These calculated values have been blurred a little, so none is exact

Compound & Space group & System & Method & Remark & Result \\
\hline
monoclinic HfO2 & P21/c, monoclinic & vacancy–S complex (V_O–S_O) & approximate DFT-HSE06 & a level of S_O–v_O may be missing & (0/2−) thermodynamic transition level above the valence band edge 5.02 eV \\
ZrHfO4 & Pc, monoclinic & Si–Si complex (Si_Hf–Si_Hf), an ordered alloy & approximate DFT-HSE06 & - & (+/0) thermodynamic transition level above the valence band edge 1.59 eV \\